Learned estimates of DFT results for known or invented materials (not first-principles results).

Q: What does ML-r2SCAN give for Ga₄Cu₇Ir₄Au [Cmcm]?
A: The plasma frequency is 4.21 eV.

Q: What does ML-r2SCAN give for La3PtZn3 [Pbcm]?
A: The plasma frequency is 2.33 eV.

Task: estimate the ML-r2SCAN result for VMnRh₂ [P4/mmm].
Answer: plasma frequency 4.80 eV

Q: What does ML-r2SCAN give for NiPd5Se8 [P-6m2]?
A: The plasma frequency is 3.14 eV.

Task: estimate the ML-r2SCAN result for HfTiCTe [P6̄m2].
Answer: plasma frequency 2.99 eV

Q: What does ML-r2SCAN give for Zr₄MnAg₃Rh₄ [C2/m]?
A: The plasma frequency is 2.80 eV.

Task: estimate the ML-r2SCAN result for HoCo₂Ge₂ [I4/mmm].
Answer: plasma frequency 3.53 eV

Task: estimate the ML-r²SCAN+rVV10 result for CaSnPdPbSe₄ [R3m].
Answer: plasma frequency 1.33 eV

Task: estimate the ML-r²SCAN+rVV10 result for TaGaTe₄ [Pmn2₁].
Answer: plasma frequency 0.88 eV

Task: estimate the ML-r2SCAN result for Ba₂Cu₃PtSn₄ [P4̄m2].
Answer: plasma frequency 4.68 eV

Q: What does ML-r2SCAN give for NbCo₂Zn [P4/mmm]?
A: The plasma frequency is 3.45 eV.

Task: estimate the ML-r2SCAN result for Cu₄FeZn [I4/mcm].
Answer: plasma frequency 4.99 eV

Q: What does ML-r2SCAN give for TlNp₂F₈ [C2/m]?
A: The plasma frequency is 0.36 eV.

Task: estimate the ML-r2SCAN result for Mo₂ZrTi₂ [P4/mbm].
Answer: plasma frequency 3.57 eV

Task: estimate the ML-r2SCAN result for Mg₂CuGe [P4/mmm].
Answer: plasma frequency 8.21 eV

Task: estimate the ML-r2SCAN result for Al₂Rh₃Cu [P4/mmm].
Answer: plasma frequency 5.09 eV

Q: What does ML-r2SCAN give for Sc₃TiRu₄ [Pmmn]?
A: The plasma frequency is 5.63 eV.

Task: estimate the ML-r2SCAN result for Y₆ZnSe₃S₂ [I4mm].
Answer: plasma energy in r2SCAN 3.24 eV

Task: estimate the ML-r2SCAN result for Y₅Rh₅Ga [Cmcm].
Answer: plasma frequency 2.70 eV

Q: What does ML-r2SCAN give for BaZnSiGePd [P6/mmm]?
A: The plasma frequency is 4.76 eV.

Q: What does ML-r2SCAN give for Lu₃Hf₈Ti₄B₂₁ [Pmm2]?
A: The plasma frequency is 3.60 eV.

Q: What does ML-r2SCAN give for AuTaCo4 [F-43m]?
A: The plasma frequency is 3.27 eV.

Task: estimate the ML-r2SCAN result for YGe₄S₈ [R3̄m].
Answer: plasma frequency 2.27 eV

Task: estimate the ML-r2SCAN result for CoPd [R3̄m].
Answer: plasma frequency 6.76 eV

Q: What does ML-r2SCAN give for YScTa₂Ga₄ [R3̄m]?
A: The plasma frequency is 3.19 eV.

Q: What does ML-r2SCAN give for ScLa₇ [Immm]?
A: The plasma frequency is 2.73 eV.

Task: estimate the ML-r2SCAN result for AlFe₅PdW [P1].
Answer: plasma frequency 2.94 eV

Task: estimate the ML-r2SCAN result for Ca₂Pt₅Ag₅ [Pmmm].
Answer: plasma frequency 4.67 eV

Q: What does ML-r2SCAN give for MnRhPd₆ [Fm3̄m]?
A: The plasma frequency is 5.11 eV.

Task: estimate the ML-r2SCAN result for HfCo₄Zn [F4̄3m].
Answer: plasma frequency 3.94 eV

Task: estimate the ML-r2SCAN result for MnCoSn [P6̄2m].
Answer: plasma frequency 3.39 eV

Task: estimate the ML-r2SCAN result for ScZnTi₂C₄ [Cmcm].
Answer: plasma frequency 3.19 eV